Properties predicted by machine learning for real and hypothetical materials:

Task: estimate the ML-r2SCAN result for trigonal Pd₅CuZn₃ intermetallic (No. 162).
Answer: product of resistivity and mean free path 13 ×10⁻¹⁶ Ω m²

Task: estimate the ML-r2SCAN result for orthorhombic cerium chromium boride (CeCrB₄) (No. 55).
Answer: product of resistivity and mean free path 39 ×10⁻¹⁶ Ω m²

Q: What does ML-r2SCAN give for monoclinic lanthanum magnesium germanide (La₃Mg₄Ge₄) (No. 12)?
A: The product of resistivity and mean free path is 40 ×10⁻¹⁶ Ω m².

Task: estimate the ML-r2SCAN result for ScIn3Cu3Rh (I4/mmm).
Answer: product of resistivity and mean free path 14 ×10⁻¹⁶ Ω m²

Task: estimate the ML-r2SCAN result for Sr5HgBiMo24O42 (Amm2).
Answer: product of resistivity and mean free path 66 ×10⁻¹⁶ Ω m²

Q: What does ML-r2SCAN give for rhombohedral manganese ruthenium lanthanum germanide (Mn₄Ru₈La₃Ge) (No. 166)?
A: The product of resistivity and mean free path is 20 ×10⁻¹⁶ Ω m².

Task: estimate the ML-r2SCAN result for cubic Zr₆Os₇Al₁₆ intermetallic (No. 225).
Answer: product of resistivity and mean free path 27 ×10⁻¹⁶ Ω m²

Task: estimate the ML-r2SCAN result for tetragonal Sc₄TiRh₅ intermetallic (No. 123).
Answer: product of resistivity and mean free path 15 ×10⁻¹⁶ Ω m²

Task: estimate the ML-r2SCAN result for monoclinic Cu₅AsSe₆ (No. 12).
Answer: product of resistivity and mean free path 18 ×10⁻¹⁶ Ω m²

Q: What does ML-r2SCAN give for tetragonal Ti₂CuAu₂ intermetallic (No. 139)?
A: The product of resistivity and mean free path is 20 ×10⁻¹⁶ Ω m².

Q: What does ML-r2SCAN give for orthorhombic Ca₇Mg₁₂ScGa₁₆ intermetallic (No. 64)?
A: The product of resistivity and mean free path is 26 ×10⁻¹⁶ Ω m².

Task: estimate the ML-r2SCAN result for hexagonal HfFe₂Be₃ intermetallic (No. 191).
Answer: product of resistivity and mean free path 17 ×10⁻¹⁶ Ω m²